Task: estimate the ML-r²SCAN+U result for hexagonal Zn2Tc3O8 in P6_3mc, No. 186.
Answer: largest longitudinal piezoelectric stress constant 0.2 C m⁻²

Q: What does ML-r²SCAN give for orthorhombic HfNiRhPd in Cmcm, No. 63?
A: The Im ε_inter at ħω = 5 eV is 10.